Machine-learning estimates, not calculations

With surrogate r²SCAN+rVV10, we obtain for TaSi<sub>2</sub> (10-10)/ThN (100) a work of separation per unit area of 2.4 J/m2.
Calculations on Ti<sub>2</sub>O (10-10)/PdGe (011) with surrogate r²SCAN+rVV10 yield a work of separation per unit area of 3.4 J/m2.
With surrogate r²SCAN+rVV10, we obtain for Al (111)/Sr<sub>3</sub>SnO (100) a work of separation per unit area of 1.3 J/m2.
Calculations on HfB<sub>2</sub> (11-20)/HfSi (001) with surrogate r²SCAN+rVV10 yield a work of separation per unit area of 3.2 J/m2.